Machine-learning estimates, not calculations

[estimated HSE06] bulk 2H-WSe2, nearest-neighbour pair of interstitial Mn and Cl substituting for Se (remark: shallow levels aren't counted): location of ε(+1/0) above the valence band edge = 0.99 eV
[ML-predicted HSE06] polar orthorhombic HfO2 (Pca21), nearest-neighbour configuration of In on the Hf sublattice and Ta at a site normally held by Hf (remark: shallow levels aren't counted): location of ε(+1/0) above the valence band edge = 0.48 eV
[ML-estimated HSE06] diamond, extra, interstitial manganese atom next to a Na_i interstitial (remark: shallow levels aren't counted): +2/+1 level relative to the VBM = 2.73 eV
[surrogate HSE06] hexagonal La2O3, carbon on the lanthanum site paired with phosphorus replacing an oxygen atom (remark: shallow levels aren't counted): -4/-6 level, VBM-referenced = 4.76 eV
[ML-predicted HSE06] MgO (Fm-3m), Se in place of one O atom beside Li at a Mg site (remark: shallow levels aren't counted): transition level above valence band (+4/+2) = 0.4 eV
[estimated HSE06] molybdenite (MoS2) (P63/mmc), Mn_Mo substitution next to W in place of one Mo atom (remark: shallow levels aren't counted): +1/0 ionization level above the VBM = 0.32 eV
[estimated HSE06] 4H-SiC, interstitial Ni atom with Ga at a site normally held by Si as its nearest neighbour (remark: shallow levels aren't counted): 0/-1 ionization level above the VBM = 1.71 eV
[estimated HSE06] rutile SnO2, C_O-O_i complex (remark: shallow levels aren't counted): +4/+2 ionization level above the VBM = 1.74 eV
[ML-HSE06] zircon, ZrSiO4, complex of manganese on the silicon site and interstitial zirconium (remark: shallow levels aren't counted): (0/-1) level measured from the valence band maximum = 5.63 eV
[ML-HSE06] anatase (TiO2), one Cl atom in place of a host O atom in the first coordination shell of the Be interstitial (remark: shallow levels aren't counted): energy of the +6/+5 transition above the valence band top = 0.44 eV
[ML-estimated HSE06] α-Al2O3, Sn on Al's site next to interstitial Cu (remark: shallow levels aren't counted): (+3/+2) level measured from the valence band maximum = 2.14 eV
[ML-estimated HSE06] Si, interstitial vanadium atom neighboring Pd on a lattice site (remark: shallow levels aren't counted): transition level above valence band (+1/0) = 0.64 eV
[estimated HSE06] α-GaN, Hf on the Ga sublattice immediately neighbouring a vacant N site (remark: shallow levels aren't counted): location of ε(+2/+1) above the valence band edge = 2.14 eV
[ML-HSE06] hafnon (HfSiO4), Sn occupying one Hf site adjacent to a single N atom replacing O (remark: shallow levels aren't counted): thermodynamic charge transition level (0/-1) from the valence band = 2.43 eV
[ML-estimated HSE06] wurtzite BeO, Li on the Be site beside a C_O substitution (remark: shallow levels aren't counted): energy of the -2/-3 transition above the valence band top = 5.4 eV
[ML-predicted HSE06] bulk hexagonal BN, Ga_B-N_B pair (remark: shallow levels aren't counted): 0/-1 charge-state transition energy above the VBM = 4.55 eV
[ML-HSE06] quartz-type GeO2, K on Ge's site next to Mn on Ge's site (remark: shallow levels aren't counted): ε(+2/+1) − E_V = 0.84 eV
[ML-predicted HSE06] HfZrO4 (Pc), Al_Hf-Ti_Zr complex, an ordered alloy (remark: shallow levels aren't counted): thermodynamic +1/0 level above the valence band = 0.71 eV
[ML-predicted HSE06] fluorite CaF2, N on F's site next to interstitial Li (remark: shallow levels aren't counted): transition level above valence band (+4/+3) = 1.54 eV
[ML-HSE06] β-Si3N4, Ta atom occupying a Si site beside substitutional Li on the Si sublattice (remark: shallow levels aren't counted): (-1/-2) level measured from the valence band maximum = 1.96 eV
[surrogate HSE06] InGaZnO4 (P2/m), substitutional P on the In site paired with Hf substituting for Ga at nearest-neighbour distance, an ordered alloy (remark: shallow levels aren't counted): +3/+1 level relative to the VBM = 2.49 eV
[estimated HSE06] beta-Ga2O3, Zn on Ga's site next to interstitial O (remark: shallow levels aren't counted): ε(0/-1) − E_V = 2.09 eV
[ML-HSE06] cubic BAs (F-43m), Mg substituting for B paired with a Mn atom at an interstitial site (remark: shallow levels aren't counted): (0/-1) level measured from the valence band maximum = 1.83 eV
[ML-predicted HSE06] bulk 2H-WS2, V_S defect directly beside Zn substituting for W (remark: shallow levels aren't counted): -2/-3 level relative to the VBM = 1.37 eV